Estimates from a network trained on simulations for materials that may not exist (not simulated directly)

Sr5Ca5Mg2 (C2/m), (100) surface | ML-r2SCAN meta-GGA | WF 2.7 eV
Ni-Au compound NiAu (P4/mmm), (100)-oriented surface | ML-r2SCAN meta-GGA | WF 4.8 eV